At the ML-r²SCAN level, Si32Ta3.2O50.6N14.3 glass (remark: a learned potential made the glass) shows a formation energy E_f of -2.41 eV/atom.
At the ML-r2SCAN+D3 level, amorphous As32Ga19Al13Se26Te10 (remark: a learned potential made the glass) shows a formation energy E_f of -0.40 eV/atom.